{"compound": "tetragonal ordered TlIn0.5Al0.5S2", "space_group": "I-4, #82", "system": "vacant thallium site", "method": "ML-r²SCAN with HSE06 band edges", "remark": "further charges may be stable", "(0/-1) thermodynamic transition level above the valence band edge [eV]": 0.18}
{"compound": "AuAlHfO4", "space_group": "Imma", "method": "ML-r2SCAN", "electron effective mass [m_0]": 0.45}